Output of a DFT surrogate for real and hypothetical materials (not first-principles results)

[ML-r2SCAN+rVV10] AsP7 (space group P4/mmm): solar absorptance αs (opaque) = 47.4 %
[ML-r2SCAN+rVV10] film of KMnF3 (100) on Ge (100): dipole-induced potential shift at the interface = -1.14 eV
[ML-r²SCAN] BiGa2Y6 (space group Immm): solar absorptance αs (opaque) = 48.4 %
[ML-r²SCAN] CoNiSn (space group P6_3/mmc): tensile modulus = 138 GPa
[ML-DD-r2SCANH with spin-orbit coupling] F6LiNb (space group P-1): DD-r2SCANH minimum direct gap minus fundamental gap = 0.017 eV
[ML-r²SCAN] Hf3Rh3Sn (space group Cmcm): DOS at EF = 0.551 per eV per atom
[ML-r²SCAN] AlCa2Cu4In3 (space group P-4m2): C12 = 44 GPa
[ML-r2SCAN+rVV10 shifted to the HSE06 gap] K2(SeH)Br (space group P21/m): long-wavelength refractive-index anisotropy = 0.028